Compound	Theory	Remark	Result
β-In0.25Ga1.75O3/β-AlGaO3 interface, pseudomorphic on β-AlIn0.5Ga0.5O3(−201)	an ML model of a dielectric-dependent hybrid+SOC	this method failed a lab check	Ec(β-AlGaO3) - Ec(β-In0.25Ga1.75O3) 0.80 eV
KNbO3/K0.5Ag0.5Ta0.25Nb0.75O3 on SrTiO3(001)	an ML model of a dielectric-dependent hybrid+SOC	this method failed a lab check	Ec(K0.5Ag0.5Ta0.25Nb0.75O3) - Ec(KNbO3) 0.17 eV
β-Al1.25Ga0.75O3/β-Al1.5Ga0.5O3 interface, pseudomorphic on β-Ga2O3(001)	an ML model of a dielectric-dependent hybrid+SOC	this method failed a lab check	Ec(β-Al1.5Ga0.5O3) - Ec(β-Al1.25Ga0.75O3) 0.16 eV
CaHfO3/LaAl0.25Sc0.75O3 interface, pseudomorphic on BiAl0.5Y0.5O3(001)	an ML model of a dielectric-dependent hybrid+SOC	this method failed a lab check	Ec(LaAl0.25Sc0.75O3) - Ec(CaHfO3) 0.06 eV
PbZr0.25Ti0.75O3/AgTa0.5Nb0.5O3 interface, pseudomorphic on PbZr0.25Ti0.75O3(001)	an ML model of a dielectric-dependent hybrid+SOC	this method failed a lab check	Ec(AgTa0.5Nb0.5O3) - Ec(PbZr0.25Ti0.75O3) -0.09 eV
NaNbO3/BaSnO3 interface, pseudomorphic on Ba0.5Sr0.5Sn0.5Ge0.5O3(001)	an ML model of a dielectric-dependent hybrid+SOC	this method failed a lab check	Ec(BaSnO3) - Ec(NaNbO3) -0.20 eV
BiScO3/PbSnO3 on PbHf0.75Sn0.25O3(001)	an ML model of a dielectric-dependent hybrid+SOC	this method failed a lab check	Ec(PbSnO3) - Ec(BiScO3) -0.49 eV
La0.5Y0.5Al0.5In0.5O3/Ba0.5Pb0.5TiO3 interface, pseudomorphic on LSAT(001)	an ML model of a dielectric-dependent hybrid+SOC	this method failed a lab check	Ec(Ba0.5Pb0.5TiO3) - Ec(La0.5Y0.5Al0.5In0.5O3) -2.83 eV
β-Al0.75Ga1.25O3/β-Al0.75In0.25GaO3 interface, pseudomorphic on β-Al0.25Ga1.75O3(001)	an ML model of a dielectric-dependent hybrid+SOC	this method failed a lab check	Ec(β-Al0.75In0.25GaO3) - Ec(β-Al0.75Ga1.25O3) -0.22 eV
NaSbO3/Sr0.5Pb0.5TiO3 interface, pseudomorphic on La0.5Y0.5Al0.5Sc0.5O3(001)	an ML model of a dielectric-dependent hybrid+SOC	this method failed a lab check	Ec(Sr0.5Pb0.5TiO3) - Ec(NaSbO3) 1.14 eV
La0.5Bi0.5Ga0.25Sc0.75O3/CaHfO3 interface, pseudomorphic on SrTiO3(001)	an ML model of a dielectric-dependent hybrid+SOC	this method failed a lab check	Ec(CaHfO3) - Ec(La0.5Bi0.5Ga0.25Sc0.75O3) 1.74 eV
BaZrO3/Ba0.5Pb0.5HfO3 on Ba0.5Pb0.5HfO3(001)	an ML model of a dielectric-dependent hybrid+SOC	this method failed a lab check	Ec(Ba0.5Pb0.5HfO3) - Ec(BaZrO3) -0.11 eV
La0.5Y0.5ScO3/SrZrO3 interface, pseudomorphic on SrZrO3(001)	an ML model of a dielectric-dependent hybrid+SOC	this method failed a lab check	Ec(SrZrO3) - Ec(La0.5Y0.5ScO3) -0.73 eV
NaTa0.5Nb0.5O3/NaNbO3 interface, pseudomorphic on PbSnO3(001)	an ML model of a dielectric-dependent hybrid+SOC	this method failed a lab check	Ec(NaNbO3) - Ec(NaTa0.5Nb0.5O3) -0.31 eV
β-Al0.5In0.25Ga1.25O3/β-Al1.25Ga0.75O3 on β-In0.25Ga1.75O3(001)	an ML model of a dielectric-dependent hybrid+SOC	this method failed a lab check	Ec(β-Al1.25Ga0.75O3) - Ec(β-Al0.5In0.25Ga1.25O3) 0.81 eV
β-Al0.25In0.5Ga1.25O3/β-Al1.5Ga0.5O3 interface, pseudomorphic on β-Al0.25Ga1.75O3(001)	an ML model of a dielectric-dependent hybrid+SOC	this method failed a lab check	Ec(β-Al1.5Ga0.5O3) - Ec(β-Al0.25In0.5Ga1.25O3) 1.50 eV